Crystal  Functional  Remark  Electron barrier [eV]
Ga/BAs(110) Schottky junction  ML-r²SCAN with HSE06 band edges  this method failed a lab check  1.64
NbIr3 on AlN(10-10)  ML-r²SCAN with HSE06 band edges  this method failed a lab check  3.02
LaSn3 on O-terminated diamond(001)  ML-r²SCAN with HSE06 band edges  this method failed a lab check  4.02
CuGa2/InP(100) Schottky junction  ML-r²SCAN with HSE06 band edges  this method failed a lab check  0.41
ScRh on Si(001)  ML-r²SCAN with HSE06 band edges  this method failed a lab check  0.26
Hf2Au on CdSe(000-1)  ML-r²SCAN with HSE06 band edges  this method failed a lab check  -0.01
ZrNi3/c-BN(110) Schottky junction  ML-r²SCAN with HSE06 band edges  this method failed a lab check  2.96
V2Ga5/In2AsP(110) Schottky junction  ML-r²SCAN with HSE06 band edges  this method failed a lab check  -0.05
LaRh3/BAs(001) Schottky junction  ML-r²SCAN with HSE06 band edges  this method failed a lab check  1.36
ScAs/AlN(10-10) Schottky junction  ML-r²SCAN with HSE06 band edges  this method failed a lab check  2.54
LaS on GaN(000-1)  ML-r²SCAN with HSE06 band edges  this method failed a lab check  1.36
LaRu2/β-Ga2O3(001) Schottky junction  ML-r²SCAN with HSE06 band edges  this method failed a lab check  0.01